Machine-learning estimates for real and hypothetical materials (not simulated directly):

compound	space group	system	theory	remark	result
orthorhombic BaLa2Te4	Cmcm, #63	Sm_{Ba} center	ML-r²SCAN with HSE06 band edges	further charges may be stable; 4f levels left out	transition level ε(+/0) measured from the VBM 1.38 eV
TcAg2Cl6 bilayer	-	-	ML-r²SCAN+rVV10	this method failed a lab check	interfacial work of separation 0.239 J/m^2
orthorhombic Sc6ZnAg2Pd9	Cmcm, #63	-	ML-r²SCAN	-	rigidity modulus 34.4 GPa
CuAlTe2	I-42d	-	ML-r²SCAN+rVV10	-	mean linear CTE at 300 K 8.3 ppm/K
a-Te-Ge-Sb (38 at.% Ge and 6 at.% Sb, balance Te)	-	-	ML-r²SCAN+rVV10	a learned potential made the glass	formation energy 0.05 eV per atom
orthorhombic Co5Si9P	C222, #21	-	ML-r²SCAN	-	estimated E_gap 0.00 eV
rhombohedral Sc9Hf3N13	R3, #146	neutral Vac_{N} center, N-rich limit	ML-r²SCAN	-	energy of formation 2.88 eV
trigonal NaMn3Zn33Ni6	P-3m1, #164	-	ML-r²SCAN	-	K_0 99 GPa
K2Pt3Sb3	P63/mcm	-	ML-PBEsol+SOC	-	bulk resistivity at room temperature 74 micro-ohm cm
trigonal RuHfAsO6 (10-12) surface	P-31c, #163	-	ML-r²SCAN+U	-	E_vac − E_VBM 5.61 eV
a-Se-As-Si-Sb (15 at.% As, 8 at.% Si and 6 at.% Sb, balance Se)	-	-	ML-r²SCAN+rVV10	a learned potential made the glass	formation energy -0.11 eV per atom
hexagonal Zn3Cd2Ir6Pt3	P6_3/mmc, #194	-	ML-r²SCAN, quasi-harmonic to first order	-	r²SCAN orientation-averaged coefficient of linear thermal expansion at 300 K 9.5 ppm/K